Learned estimates of DFT results for real and hypothetical materials

Formula	Space group	Method	Shear elastic modulus [GPa]
Sc2InFe2GePd4	Fddd	ML-DFT-r2SCAN	39.0
Rb2AgAsO4	Cmc2_1	ML-r2SCAN+rVV10	13.8
Zr6Sc24Co6Ni11	C222	ML-DFT-r2SCAN	31.8
Sc2HfZn	P4/mmm	ML-DFT-r2SCAN	46.2